Machine-learning estimates for materials that may not exist (not first-principles results).

ML-r2SCAN+U run on Ca2MnTiO6 (calcium manganese titanium oxide) (P4/mmm, No. 123) (remark: without LO-TO splitting) finished: highest Γ-point phonon frequency = 816 cm^-1
ML-r2SCAN and r2SCAN+rVV10 run on Ca15PoS14 (P63/mmc) finished: static dielectric constant ε0 = 11.5
ML-DFT-r2SCAN run on AsBO4 (100) (I-4, No. 82) finished: E_vac − E_VBM = 9.24 eV
ML-r2SCAN+rVV10 run on KLiGd2Te4 (potassium lithium gadolinium telluride) (R-3m, No. 166), (10-11) surface, from the bulk band edges finished: E_vac − E_VBM = 4.74 eV